Values estimated by a neural network for known or invented materials (not calculations)

ML-DFT (r2SCAN) run on C3Co on top of amorphous HfO2 (remark: a learned potential made the glass) finished: work of separation with slabs frozen at the interface geometry = 1.6 J/m²
ML-DFT (r2SCAN) run on In3Zr on amorphous HfSiO4 (remark: a learned potential made the glass) finished: work of separation with slabs frozen at the interface geometry = 0.4 J/m²
ML-DFT (r2SCAN) run on Al3Au on top of amorphous Al2O3 (remark: a learned potential made the glass) finished: work of separation with slabs frozen at the interface geometry = 1.8 J/m²
ML-DFT (r2SCAN) run on Pb3Cd on top of amorphous ZrO2 (remark: a learned potential made the glass) finished: work of separation with slabs frozen at the interface geometry = 0.3 J/m²
ML-DFT (r2SCAN) run on W3Ni on amorphous SiO2 (remark: a learned potential made the glass) finished: work of separation with slabs frozen at the interface geometry = 1.5 J/m²
ML-DFT (r2SCAN) run on SiW on top of amorphous ZrO2 (remark: a learned potential made the glass) finished: work of separation with slabs frozen at the interface geometry = 1.7 J/m²
ML-DFT (r2SCAN) run on Bi3Ru on top of amorphous HfO2, interfacial oxygen 7 nm⁻² (remark: a learned potential made the glass) finished: work of separation with slabs frozen at the interface geometry = 2.1 J/m²
ML-DFT (r2SCAN) run on Au3Ni on top of amorphous ZrO2 (remark: a learned potential made the glass) finished: work of separation with slabs frozen at the interface geometry = 0.8 J/m²
ML-DFT (r2SCAN) run on Re3Nb on top of amorphous ZrO2, interfacial oxygen 4.5 nm⁻² (remark: a learned potential made the glass) finished: work of separation with slabs frozen at the interface geometry = 3.4 J/m²
ML-DFT (r2SCAN) run on IrW on top of amorphous Al2O3, interfacial oxygen 4.5 nm⁻² (remark: a learned potential made the glass) finished: work of separation with slabs frozen at the interface geometry = 2.2 J/m²
ML-DFT (r2SCAN) run on Ca3In on top of amorphous HfSiO4 (remark: a learned potential made the glass) finished: work of separation with slabs frozen at the interface geometry = 2.6 J/m²
ML-DFT (r2SCAN) run on PtRu on top of amorphous ZrO2, interfacial oxygen 7 nm⁻² (remark: a learned potential made the glass) finished: work of separation with slabs frozen at the interface geometry = 2.1 J/m²
ML-DFT (r2SCAN) run on Zn3Pt on top of amorphous HfO2 (remark: a learned potential made the glass) finished: work of separation with slabs frozen at the interface geometry = 1.2 J/m²
ML-DFT (r2SCAN) run on crystalline Nb3AlN4 on top of amorphous HfO2, interfacial oxygen 4.5 nm⁻² (remark: a learned potential made the glass) finished: work of separation with slabs frozen at the interface geometry = 5.0 J/m²
ML-DFT (r2SCAN) run on ErZn on top of amorphous HfO2 (remark: a learned potential made the glass) finished: work of separation with slabs frozen at the interface geometry = 3.4 J/m²
ML-DFT (r2SCAN) run on Nb3La on top of amorphous HfO2 (remark: a learned potential made the glass) finished: work of separation with slabs frozen at the interface geometry = 2.7 J/m²
ML-DFT (r2SCAN) run on Nb3Hf on top of amorphous SiO2 (remark: a learned potential made the glass) finished: work of separation with slabs frozen at the interface geometry = 2.6 J/m²
ML-DFT (r2SCAN) run on Mo3Ag on top of amorphous Al2O3 (remark: a learned potential made the glass) finished: work of separation with slabs frozen at the interface geometry = 1.1 J/m²
ML-DFT (r2SCAN) run on crystalline Al3ScN4 on top of amorphous ZrO2 (remark: a learned potential made the glass) finished: work of separation with slabs frozen at the interface geometry = 3.0 J/m²
ML-DFT (r2SCAN) run on largely disordered TlZn on top of amorphous ZrO2 (remark: a learned potential made the glass) finished: work of separation with slabs frozen at the interface geometry = 0.5 J/m²
ML-DFT (r2SCAN) run on crystalline TaZrN2 on top of amorphous Al2O3, interfacial oxygen 7 nm⁻² (remark: a learned potential made the glass) finished: work of separation with slabs frozen at the interface geometry = 4.1 J/m²
ML-DFT (r2SCAN) run on largely disordered CaOs on amorphous HfO2 with 2 O/nm² between them (remark: a learned potential made the glass) finished: work of separation with slabs frozen at the interface geometry = 3.6 J/m²
ML-DFT (r2SCAN) run on crystalline Mo3Ti on top of amorphous Al2O3 (remark: a learned potential made the glass) finished: work of separation with slabs frozen at the interface geometry = 2.7 J/m²
ML-DFT (r2SCAN) run on crystalline Ru3Ti on top of amorphous Al2O3 (remark: a learned potential made the glass) finished: work of separation with slabs frozen at the interface geometry = 2.6 J/m²